compound, space group, functional, ⟨ħω_LO⟩ [meV]
monoclinic Ge1 Na2 O1 Zn2, "P2_1/c, #14", ML-r²SCAN, 33
triclinic potassium lithium niobium sulfide (K2LiNbS4), "P-1, #2", ML-r2SCAN+rVV10 and r2SCAN, 26
rhombohedral As1 F6 Rb1, "R-3, #148", ML-r²SCAN, 29
monoclinic barium bismuth niobium oxide (Ba2BiNbO6), "C2/m, #12", ML-r²SCAN, 62
monoclinic Br2 Mo1 S2, "Cc, #9", ML-r2SCAN+rVV10 and r2SCAN, 27
tetragonal Ba2 O1 P2 Zn2, "I4/m, #87", ML-r²SCAN, 36
monoclinic B2 Ba2 Cl1 O6 Y1, "P2_1/m, #11", ML-r²SCAN, 43
Ba4Mg2Zn3P6, Cmc21, ML-r²SCAN, 30
RbCsS, Pnma, ML-r2SCAN+rVV10 and r2SCAN, 23
monoclinic Bi1 Mg1 O5 V1, "P2_1/c, #14", ML-r²SCAN, 55
triclinic Li1 Nb1 O5 Se1, "P-1, #2", ML-r²SCAN, 76
orthorhombic Ag2 Ge1 O3, "Pnma, #62", ML-r²SCAN, 37